Machine-learning estimates, not calculations

4H-SiC (space group P63mc), Sc occupying one Si site directly beside the O_C substitutional defect; estimated HSE06; Fermi-level-dependent binding energy at the conduction band's bottom 1.57 eV
θ-Al2O3, complex of a single Na atom replacing Al and Zr at a site normally held by Al at nearest-neighbour separation; surrogate HSE06; complex binding energy, Na_Al(0) + Zr_Al(+1) → Na_Al–Zr_Al(+1) 0.41 eV
rhombohedral perovskite LaAlO$_3$, complex formed by interstitial vanadium and interstitial Cr; ML-predicted HSE06 hybrid DFT; binding energy (positive if they attract) (Cr_i(+1) + vanadium_i(+2) → Cr_i–vanadium_i(+3)) 0.31 eV
bulk 2H-WS2, Al_W-Y_W complex; surrogate HSE06; energy lowering upon pairing, Al_W(-1) + Y_W(0) → Al_W–Y_W(-1) 0.75 eV
rock-salt MgO, Nb_Mg-Zr_Mg pair; ML-predicted HSE06; binding energy (positive if they attract) (Nb_Mg(+2) + Zr_Mg(+2) → Nb_Mg–Zr_Mg(+4)) -1.56 eV
silicon, extra, interstitial Cu atom paired with an extra, interstitial Li atom; estimated HSE06; binding energy at E_F = the valence band's top -0.23 eV
zircon-type ZrSiO4, C interstitial with the Al_Zr substitutional defect as its nearest neighbour; surrogate HSE06; binding energy associated with Al_Zr(-1) + C_i(+2) → Al_Zr–C_i(+1) 2.47 eV
cuprite (Cu2O), P on Cu's site next to a vacancy of O; ML-estimated HSE06; reaction energy gain for P_Cu(0) + v_O(0) → P_Cu–v_O(0) 0.15 eV
hexagonal La2O3, complex of an interstitial F atom and the Sc-on-La substitution at nearest-neighbour separation; ML-HSE06; fixed-charge binding energy (q = 0) 0.35 eV
HfZrO4 (space group Pc), Ga_Hf substitution paired with titanium in place of one zirconium atom, an ordered alloy; ML-estimated HSE06; equilibrium binding energy at mid-gap 0.2 eV
wurtzite GaN, N monovacancy directly beside Ba on the Ga sublattice; estimated HSE06; binding energy (positive if they attract) (Ba_Ga(+1) + v_N(+1) → Ba_Ga–v_N(+2)) 2.8 eV
α-quartz SiO2, Al_Si-Li_Si pair; surrogate HSE06; binding energy with the Fermi level at the conduction band's bottom -2.41 eV